None of the values below was calculated or measured; each is a machine-learned estimate of what the named method would yield. Some random noise has been added.

When one vanadium atom in an interstitial position at the plane of contact between Ca2In and Ge(110) (remark: an idealized interface) is treated with surrogate r2SCAN, the interface segregation energy (referenced to the dopant inside the semiconductor, negative if the best interface site attracts it) is -1.6 eV.
Surrogate HSE06 puts the binding energy (cost of moving the two defects far apart, all species neutral) for P occupying one O site paired with La occupying one Sc site at nearest-neighbour distance in bixbyite Sc2O3 at about 0.5 eV.
For reference, the surrogate r2SCAN+rVV10 relaxed work of adhesion for an interface holding a sheet density of 1.3e15 F atoms per cm² between Mg(0001) and calcium hexaboride-type LaB6(111) (remark: this method has passed no lab check, and failed one on pairs that react) is 0.79 J/m2.
With the surrogate HSE06 functional, the pair binding energy for Ba on a host lattice site paired with Mn on a host lattice site at nearest-neighbour distance in Si (remark: all defects neutral) works out to about 2.05 eV.
Density functional theory with surrogate r2SCAN puts the best-site segregation energy for substitutional C at the interface that Si(111) forms with HfRh (remark: an idealized interface) at -0.5 eV.
Surrogate r2SCAN predicts the relaxed separation work (lower of the values for leaving the impurity on the film or on the substrate) for the Cr(110)/FeB-type TiB(210) interface after the addition of an amount of Cl equivalent to 0.58 ML (remark: not checked against measurements) to be about 0.3 J/m2.
The short answer is that the surrogate HSE06 neutral complex binding energy for a pair of adjacent defects in SiGe comprising one Ni atom in an interstitial position and Fe at an interstitial site is about 0.8 eV.
For the Bi3GeV complex in silicon, we find the surrogate HSE06 total binding energy (neutral cluster relative to all its separate neutral parts, positive if bound) to be about 5.5 eV.
Here the work of adhesion (energy per area to part the interface into relaxed surfaces, leaving the impurity where the energy is lower) for an overlayer of TiN(001) on TiO2-ended SrTiO3(001) (cubic perovskite structure) with 2.6 atoms of Cl per square nanometre at the buried interface (remark: not checked against measurements) is given by surrogate r2SCAN as 0.2 J/m2.
Evaluating the relaxed separation energy per unit area for Au(111) deposited over O at a coverage of 0.87 ML on BeO(11-20) (wurtzite structure) (remark: not checked against measurements) with surrogate r2SCAN gives 0.2 J/m².
The surrogate r2SCAN data give the film-substrate work of separation (including relaxation, with the impurity remaining on the surface where it is more stable) for the In(101)/LaGaO3(120) (orthorhombic perovskite structure) boundary decorated with 1/3 ML of F (remark: not checked against measurements) as 1.2 J/m².
Going by surrogate r2SCAN, the energy of segregation (dopant at the optimal interface site minus dopant in the semiconductor) for the La5Si3 (relaxed from COD 1531377)/Ge(001) interface with a substitutional Al atom (remark: an idealized interface) should be about -0.8 eV.
